# A fitted model's guesses (not calculations)

a-SiO₂/(Al,Sm)O_x/a-HfO₂ (Al:Sm = 75:25 in the interlayer)
functional: ML-DFT (r2SCAN)
remark: a learned potential made the glass; this method failed a lab check; the HfO2 is largely crystalline
V_t shift: -0.081 V

a-SiO₂/(Mg,Nd)O_x/a-HfO₂ (Mg:Nd = 75:25 in the interlayer)
functional: ML-DFT (r2SCAN)
remark: a learned potential made the glass; this method failed a lab check; the HfO2 is largely crystalline
V_t shift: -0.422 V

a-SiO₂/(Rb,Tb)O_x/a-HfO₂ (Rb:Tb = 50:50 in the interlayer)
functional: ML-DFT (r2SCAN)
remark: a learned potential made the glass; this method failed a lab check; the HfO2 is largely crystalline
V_t shift: -1.210 V

a-SiO₂/(Be,Tc)O_x/a-HfO₂ (Be:Tc = 50:50 in the interlayer)
functional: ML-DFT (r2SCAN)
remark: a learned potential made the glass; this method failed a lab check; the HfO2 is largely crystalline
V_t shift: -0.084 V